Re: ML-estimated incompressibility of AlZn2B
It's 120 GPa.

Typical value at room temperature, ML-estimated bulk modulus of Gd0.5Y1.5O3: 150 GPa

Room-temperature ML-estimated bulk modulus of Cd2CaCu2(BiO4)2: 62 GPa

Furthermore, ScYMn4 exhibits an ML-estimated bulk modulus of 97 GPa.

What's the ML-estimated incompressibility of Re0.14Os0.86? It's 447 GPa.

Hint: Hf2Nb2O9 has an ML-estimated polycrystalline bulk modulus of 170 GPa.

Al12Ti? ML-estimated bulk modulus is 92 GPa.

One useful number: Pt0.75Ti2.25Al1.1C1.8 has an ML-estimated incompressibility of 193 gigapascals.